Values estimated by a neural network for known or invented materials (not calculations)

formula & theory & remark & work of interfacial separation per unit area [J/m2] \\
\hline
Ga(010)/Ti$_{2}$N(111) interface & ML-r2SCAN+rVV10 & this method failed a lab check & 2.25 \\
Os(0001) on TiO2-ended SrTiO3(001) (cubic perovskite structure) & ML-r2SCAN+rVV10 & this method failed a lab check & 1.76 \\
V(110)/TiAl-ended Ti$_{3}$AlC(111) interface & ML-r2SCAN+rVV10 & this method failed a lab check & 4.99 \\
Bi(0001) on Li3PO4(110) (lithiophosphate structure) & ML-r2SCAN+rVV10 & this method failed a lab check & 0.21 \\
Pd(001)/B-ended Ta$_{2}$B(001) interface & ML-r2SCAN+rVV10 & this method failed a lab check & 4.90 \\
Pt(001) on LiGaO2(100) (β-NaFeO2 structure) & ML-r2SCAN+rVV10 & this method failed a lab check & 2.01 \\
Ag(001) on Li2O(111) (antifluorite structure) & ML-r2SCAN+rVV10 & this method failed a lab check & 0.58 \\
Nb(110)/TiO2-ended BaTiO$_{3}$(001) interface & ML-r2SCAN+rVV10 & this method failed a lab check & 2.96 \\
Cu(001) on TiO2(101) (anatase structure) & ML-r2SCAN+rVV10 & this method failed a lab check & 0.95 \\
Sn(100)/ScPO$_{4}$(100) interface & ML-r2SCAN+rVV10 & this method failed a lab check & 0.41 \\
Al$_{3}$Sc(111)/baddeleyite-type HfO$_{2}$(111) interface & ML-r2SCAN+rVV10 & this method failed a lab check & 1.15 \\
In(101)/HfC(001) interface & ML-r2SCAN+rVV10 & this method failed a lab check & 1.56 \\
Co(0001) on CaZrO3(001) (orthorhombic perovskite structure) & ML-r2SCAN+rVV10 & this method failed a lab check & 1.46 \\
Co(0001) on VB(111) (CrB structure) & ML-r2SCAN+rVV10 & this method failed a lab check & 4.75 \\
Cd(0001) on NaTaO3(120) (orthorhombic perovskite structure) & ML-r2SCAN+rVV10 & this method failed a lab check & 0.35 \\
TiAl(101)/Ni$_{2}$Si(100) interface & ML-r2SCAN+rVV10 & this method failed a lab check & 3.87 \\
Rh(001)/VB(111) interface & ML-r2SCAN+rVV10 & this method failed a lab check & 5.50 \\
Nb(110)/LaOCl(001) interface & ML-r2SCAN+rVV10 & this method failed a lab check & 0.70 \\
CoAl(110) on WSi2(110) (molybdenum disilicide structure) & ML-r2SCAN+rVV10 & this method failed a lab check & 4.06 \\
Cd(0001)/LaGaO$_{3}$(010) interface & ML-r2SCAN+rVV10 & this method failed a lab check & 1.59 \\
Fe(110)/Sr-ended SrZrO$_{3}$(101) interface & ML-r2SCAN+rVV10 & this method failed a lab check & 1.33 \\
Ta(110)/Si-ended La$_{2}$SiO$_{5}$(010) interface & ML-r2SCAN+rVV10 & this method failed a lab check & 1.45 \\
Ba(110) on SnO2(101) (rutile structure) & ML-r2SCAN+rVV10 & this method failed a lab check & 2.94 \\
Co(0001)/rutile-type SiO$_{2}$(100) interface & ML-r2SCAN+rVV10 & this method failed a lab check & 0.48 \\
NiAl(110) on Mo2N(001) (anti-anatase structure) & ML-r2SCAN+rVV10 & this method failed a lab check & 3.04 \\
W(110)/B-ended ScB$_{2}$(11−21) interface & ML-r2SCAN+rVV10 & this method failed a lab check & 5.37 \\
Fe(110)/AlN(11−20) interface & ML-r2SCAN+rVV10 & this method failed a lab check & 2.48 \\
Pb(111)/La$_{2}$SiO$_{5}$(−101) interface & ML-r2SCAN+rVV10 & this method failed a lab check & 0.49 \\
Pt(001)/Li$_{2}$O(110) interface & ML-r2SCAN+rVV10 & this method failed a lab check & 1.55 \\
La(111)/C54-type TiSi$_{2}$(001) interface & ML-r2SCAN+rVV10 & this method failed a lab check & 2.69 \\
Ru(0001)/anatase-type TiO$_{2}$(101) interface & ML-r2SCAN+rVV10 & this method failed a lab check & 1.32 \\
Cr(110)/CdF$_{2}$(111) interface & ML-r2SCAN+rVV10 & this method failed a lab check & 1.64 \\